Output of a DFT surrogate (not calculations).

When CuPdRhS4 [Imma] is calculated with ML-DFT-r2SCAN, the G-modulus is 45.2 GPa.

When the (110) CaPt2P2 surface [I4/mmm] is calculated with ML-r²SCAN+rVV10, the workfunction is 3.94 eV.

When Pb-H-N glass (28 at.% H and 20 at.% N, balance Pb, density 2.196 g/cm³) is calculated with ML-r²SCAN+rVV10 (remark: a learned potential made the glass), the Young's modulus (Y) is 44.7 GPa.

When La3SnO [Cmmm] is calculated with ML-r²SCAN+rVV10, the G-modulus is 33.1 GPa.

We ran ML-r²SCAN+rVV10 on the (101) FrSr2Nb3O10 surface [P4/mmm] and found that its E_vac − E_VBM is 5.60 eV.

When the carbon–boron anti-site defect pair in Al3BC [P6_3mc] (charge: 0) is calculated with ML-DFT-r2SCAN, the energy required to interchange two atoms on nearby lattice sites is -0.21 eV.

When ScSn2 on BP(110) is calculated with ML-r²SCAN with HSE06 band edges (remark: this method failed a lab check), the Schottky barrier Φ_n is 1.28 eV.

We ran ML-r²SCAN+rVV10 on the (130) surface of Sr5Y2O8 [Cmcm] and found that its E_vac − E_VBM is 3.74 eV.